Wherever a method is named below, the value is a machine-learned estimate of what it would give, not a calculation or measurement. Some random noise has been added.

As for the nearest-neighbour pair of one N atom in place of a host Si atom and an interstitial Zn atom in SiGe, the pair binding strength (energy by which the neutral pair lies below its separate neutral constituents) with ML-HSE06 comes out at 2.1 eV.
When an interstitial B atom next to an interstitial Mn atom in SiGe, ordered as zinc blende (the real alloy is random) (remark: all defects neutral) is treated with ML-HSE06, the pair binding energy is about 2.07 eV.
For the defect in silicon made by adding an interstitial Cl atom to a cluster of two S substituted next to a vacancy, the trap binding energy (last interstitial only, all species neutral, positive if trapped) at the ML-HSE06 level of theory is about 3.91 eV.
The trapping energy (energy released when the neutral cluster binds one more neutral interstitial) that ML-HSE06 assigns to interstitial Al trapped by a monovacancy with one Sn substituted in its first shell in Si (Fd-3m) is about 5.1 eV.
Note that the ML-HSE06 stepwise interstitial binding energy for the complex formed when an extra C atom between lattice sites joins the N3V complex in Ge (Fd-3m) (remark: all defects neutral) is 3.6 eV.
The defect-defect binding energy that ML-HSE06 assigns to a single W interstitial directly beside Fe on the Ge sublattice in SiGe, ordered as zinc blende (the real alloy is random) (remark: all defects neutral) is 1.96 eV.
What does ML-HSE06 give for the interstitial trapping energy (energy before capture minus energy after, neutral charge states throughout) of the defect in silicon made by adding one Hf atom in an interstitial position to a cluster of three Be substituted next to a vacancy? about 2.78 eV.
Going by ML-HSE06, the pair binding energy (energy of the isolated neutral defects minus that of the neutral pair) for a pair of adjacent defects in silicon comprising interstitial C and interstitial Cr should be 1.8 eV.
We report the ML-HSE06 defect binding energy (pair and separate parts all uncharged, positive means bound) for the Sc_i defect and the Hf interstitial on neighbouring sites in SiGe, ordered as zinc blende (the real alloy is random) as about 1.7 eV.
According to ML-HSE06, the neutral-pair binding energy for the nearest-neighbour pair of the Ni_Ge substitutional defect and the Ru-on-Si substitution in SiGe, ordered as zinc blende (the real alloy is random) equals about 0.15 eV.
If you need the trap binding energy (last interstitial only, all species neutral, positive if trapped) for an extra Ta atom between lattice sites added to a cluster of three Be substituted next to a vacancy in Si (Fd-3m), ML-HSE06 gives 2.45 eV.
Next is the Li_i defect added to the Bi3V cluster in Ge (Fd-3m), where ML-HSE06 puts the interstitial trapping energy (energy before capture minus energy after, neutral charge states throughout) at 1.09 eV.
Property: trap binding energy (last interstitial only, all species neutral, positive if trapped); system: a single O interstitial trapped by a dopant-vacancy complex of composition Ga2V in germanium; ML-HSE06 value: 2.8 eV.
The total binding energy (fully separated minus clustered, neutral charge states throughout) obtained with ML-HSE06 for a monovacancy with three P and one S substituted in its first shell in germanium is about 6.6 eV.
Note on a monovacancy with one Mg and two Zn substituted in its first shell in Ge (Fd-3m) (remark: all defects neutral): overall binding energy with ML-HSE06 is about 3.2 eV.
